Estimates, from a fitted model

# ML-estimated volume per atom [Å³]; ML-estimated Debye temperature [K]; ML-estimated compression modulus [GPa]; ML-estimated formation enthalpy [eV atom⁻¹]; ML-estimated shear modulus [GPa]
Bi<sub>2</sub>HgSe<sub>4</sub>: 28, 149, 43.3, -0.30, 16.1
BaBiFO<sub>4</sub>Si: 14.8, 331, 77, -2.8, 40.5
MnNdP<sub>4</sub>: 17.8, 423, 88, -0.80, 62
Li<sub>2</sub>Mo<sub>3</sub>O<sub>12</sub>Sn: 12.6, 357, 65, -2.1, 29.1
CdHo<sub>2</sub>Ni<sub>2</sub>: 19.8, 243, 81, -0.45, 34.4
Ge<sub>2</sub>Lu<sub>5</sub>Si<sub>2</sub>: 21, 284, 90, -0.9, 60
Na<sub>2</sub>O<sub>9</sub>RbS<sub>2</sub>Y: 14.0, 385, 46.4, -2.4, 25.1
GdGaS3: 22, 285, 68, -1.6, 29.8